Predictions of a model fitted to DFT for real and hypothetical materials (not simulated directly)

[ML-r2SCAN+D3] amorphous Sb22Ge21Se57 (remark: a learned potential made the glass): formation energy = -0.16 eV/atom
[ML-r²SCAN] a-Ga-Ta-Mg-O-N (cation ratio Ga:Ta:Mg = 48:34:18, N/(N+O) = 0.29) (remark: a learned potential made the glass): formation energy = -2.09 eV/atom
[ML-r2SCAN+D3] a-Te–S (87 at.% Te and 13 at.% S) (remark: a learned potential made the glass): formation energy = 0.11 eV/atom
[ML-r²SCAN] a-SiSrYOx (Si:Sr:Y = 78:12:10) (remark: a learned potential made the glass): formation energy = -3.06 eV/atom
[ML-r²SCAN] amorphous As68La32 oxynitride with 40% N (remark: a learned potential made the glass): formation energy = -1.79 eV/atom
[ML-r²SCAN] a-Ta0.72Al0.28Ox (remark: a learned potential made the glass): formation energy = -2.95 eV/atom
[ML-r²SCAN] amorphous Al76Si24 oxide (remark: a learned potential made the glass): formation energy = -3.06 eV/atom
[ML-r2SCAN+D3] a-Ge–As–Se–S (10 at.% Ge, 23 at.% As, 39 at.% Se and 28 at.% S) (remark: a learned potential made the glass): formation energy = -0.08 eV/atom
[ML-r2SCAN+D3] a-Ge–Si–Se–S (23 at.% Ge, 18 at.% Si, 42 at.% Se and 17 at.% S) (remark: a learned potential made the glass): formation energy = -0.31 eV/atom
[ML-r²SCAN] amorphous Si64Al36 oxynitride with 22% N (remark: a learned potential made the glass): formation energy = -2.50 eV/atom
[ML-r2SCAN+D3] a-Ga–Si–As–Se (3 at.% Ga, 4 at.% Si, 15 at.% As and 78 at.% Se) (remark: a learned potential made the glass): formation energy = -0.05 eV/atom
[ML-r2SCAN+D3] amorphous Ge25Te57S18 (remark: a learned potential made the glass): formation energy = -0.02 eV/atom
[ML-r²SCAN] amorphous Zr76Si24 oxide (remark: a learned potential made the glass): formation energy = -3.20 eV/atom
[ML-r2SCAN+D3] a-Ta–As–Te (6 at.% Ta, 32 at.% As and 62 at.% Te) (remark: a learned potential made the glass): formation energy = 0.06 eV/atom
[ML-r2SCAN+D3] a-Ge–As–Se–S (8 at.% Ge, 10 at.% As, 17 at.% Se and 65 at.% S) (remark: a learned potential made the glass): formation energy = -0.03 eV/atom
[ML-r²SCAN] a-SiYAlOx (Si:Y:Al = 87:8:5) (remark: a learned potential made the glass): formation energy = -2.99 eV/atom
[ML-r2SCAN+D3] amorphous Ge35Si23Sb5S25Te12 (remark: a learned potential made the glass): formation energy = -0.07 eV/atom
[ML-r2SCAN+D3] a-Ge–Si–Se (22 at.% Ge, 19 at.% Si and 59 at.% Se) (remark: a learned potential made the glass): formation energy = -0.27 eV/atom
[ML-r2SCAN+D3] a-Ge–Te (52 at.% Ge and 48 at.% Te) (remark: a learned potential made the glass): formation energy = 0.06 eV/atom
[ML-r2SCAN+D3] a-Ga–Te–Se (34 at.% Ga, 8 at.% Te and 58 at.% Se) (remark: a learned potential made the glass): formation energy = -0.48 eV/atom
[ML-r²SCAN] a-Al0.53Mg0.3Si0.17Ox (remark: a learned potential made the glass): formation energy = -3.02 eV/atom
[ML-r²SCAN] amorphous Ta45Si28Mg17Ti10 oxide (remark: a learned potential made the glass): formation energy = -2.95 eV/atom
[ML-r²SCAN] amorphous As oxynitride with 37% N (remark: a learned potential made the glass): formation energy = -1.17 eV/atom
[ML-r²SCAN] a-Si-Al-O-N (cation ratio Si:Al = 64:36, N/(N+O) = 0.33) (remark: a learned potential made the glass): formation energy = -2.28 eV/atom